Formula  Theory  Remark  ΔEf [eV per atom]
amorphous Si0.59Ta0.26Al0.15OxNy (N/(N+O) = 0.28)  ML-DFT-r2SCAN  a learned potential made the glass  -2.3
amorphous Y2O3/TiO2-doped SiO2 (14.9 mol% Y2O3 and 6.9 mol% TiO2)  ML-DFT-r2SCAN  a learned potential made the glass  -3.2
amorphous Sb17Ga69S14  ML-r²SCAN+D3  a learned potential made the glass  -0.3
amorphous Y2O3-SiO2-Ta2O5 (37.4 mol% Y2O3 and 15.3 mol% Ta2O5, balance SiO2)  ML-DFT-r2SCAN  a learned potential made the glass  -3.4
amorphous Ta2O5-doped GeO2 (3.1 mol% Ta2O5)  ML-DFT-r2SCAN  a learned potential made the glass  -2.2
amorphous Y2O3-Ta2O5-Al2O3 (19 mol% Ta2O5 and 14 mol% Al2O3, balance Y2O3)  ML-DFT-r2SCAN  a learned potential made the glass  -3.5
amorphous Y65Cu35 oxynitride with 39% N  ML-DFT-r2SCAN  a learned potential made the glass  -2.2
amorphous S40Te60  ML-r²SCAN+D3  a learned potential made the glass  0.1
amorphous S58Ge25Si17  ML-r²SCAN+D3  a learned potential made the glass  -0.4
amorphous Sb34Se32As17S17  ML-r²SCAN+D3  a learned potential made the glass  -0.1
amorphous Si0.64Sc0.22Al0.08Ti0.06OxNy (N/(N+O) = 0.23)  ML-DFT-r2SCAN  a learned potential made the glass  -2.6
amorphous Ta2O5/MgO/TiO2-doped SiO2 (9.3 mol% Ta2O5, 7.7 mol% MgO and 4.4 mol% TiO2)  ML-DFT-r2SCAN  a learned potential made the glass  -2.9
amorphous La2O3/SiO2-doped SrO (10.5 mol% La2O3 and 5.5 mol% SiO2)  ML-DFT-r2SCAN  a learned potential made the glass  -2.9
amorphous Ga0.59Sc0.41OxNy (N/(N+O) = 0.14)  ML-DFT-r2SCAN  a learned potential made the glass  -2.5
amorphous Y68Si32 oxynitride with 17% N  ML-DFT-r2SCAN  a learned potential made the glass  -3.2
amorphous Si0.91Ti0.09OxNy (N/(N+O) = 0.11)  ML-DFT-r2SCAN  a learned potential made the glass  -2.7
amorphous Ga0.2Se0.8  ML-r²SCAN+D3  a learned potential made the glass  -0.2
amorphous As39Se35Te22Ga4  ML-r²SCAN+D3  a learned potential made the glass  0.0
amorphous As45Te29Sb20S6  ML-r²SCAN+D3  a learned potential made the glass  0.1
amorphous Se77Ge17As6  ML-r²SCAN+D3  a learned potential made the glass  -0.1
amorphous Se62S20Ge12Ga6  ML-r²SCAN+D3  a learned potential made the glass  -0.1
amorphous Si37Al28La25Sr10 oxide  ML-DFT-r2SCAN  a learned potential made the glass  -3.3
amorphous Ge12As8S73Te7  ML-r²SCAN+D3  a learned potential made the glass  -0.1
amorphous Si63La24Ta13 oxynitride with 39% N  ML-DFT-r2SCAN  a learned potential made the glass  -2.3